Estimates from a network trained on simulations for real and hypothetical materials (not first-principles results).

At the ML-r2SCAN+rVV10 with HSE06 band edges level, a film of BiI3(01-12) [R-3] on CaMg2As2(10-11) [P-3m1] shows a valence band offset of BiI3 with respect to CaMg2As2 of -1.75 eV.
At the ML-r2SCAN+rVV10 with HSE06 band edges level, a film of Ba2OTe(001) [P4/nmm] on SrTiO3(100) [Pm-3m] shows a valence band offset of Ba2OTe with respect to SrTiO3 of 2.12 eV.
According to ML-r2SCAN+rVV10 with HSE06 band edges, a film of CdBr2(0001) [P63mc] on CaSO4(100) [Cmcm] has a valence band offset of CdBr2 with respect to CaSO4 of 0.96 eV.
At the ML-r2SCAN+rVV10 with HSE06 band edges level, P21/m HfS3(001) on F-43m GaAs(111)B shows a valence band offset of HfS3 with respect to GaAs of -1.74 eV.
According to ML-r2SCAN+rVV10 with HSE06 band edges, I41/amd TiO2(112) on Amm2 KNbO3(010) has a valence band offset of TiO2 with respect to KNbO3 of 0.02 eV.
According to ML-r2SCAN+rVV10 with HSE06 band edges, I4mm Pb2ZrTiO6(100) [perovskite (110)] on Pnma LaRhO3(100), fit 2 has a valence band offset of Pb2ZrTiO6 with respect to LaRhO3 of -0.75 eV.
At the ML-r2SCAN+rVV10 with HSE06 band edges level, Pm-3m KZnF3(110) on Aem2 Bi2TeO5(100) shows a valence band offset of KZnF3 with respect to Bi2TeO5 of -2.16 eV.
According to ML-r2SCAN+rVV10 with HSE06 band edges, a film of RbNdS2(10-14) [R-3m] on SiC2N4(111) [Pn-3m] (remark: 4f levels left out) has a valence band offset of RbNdS2 with respect to SiC2N4 of 1.09 eV.
According to ML-r2SCAN+rVV10 with HSE06 band edges, a film of La2O3(01-11) [P-3m1] on AlAsO4(10-12) [P3121], lattice match 2 has a valence band offset of La2O3 with respect to AlAsO4 of 2.15 eV.
At the ML-r2SCAN+rVV10 with HSE06 band edges level, a film of SnF4(001) [I4/mmm] on K2HgO2(001) [I4/mmm] shows a valence band offset of SnF4 with respect to K2HgO2 of -4.63 eV.
At the ML-r2SCAN+rVV10 with HSE06 band edges level, a film of ZnS(100) [F-43m] on ScAlN2(010) [Pmc21] [wurtzite (10-10)] shows a valence band offset of ZnS with respect to ScAlN2 of 0.19 eV.
At the ML-r2SCAN+rVV10 with HSE06 band edges level, a film of Ag2BaS2(0001) [P-3m1] on Ag5SbS4(110) [Cmc21], lattice match 2 shows a valence band offset of Ag2BaS2 with respect to Ag5SbS4 of 0.13 eV.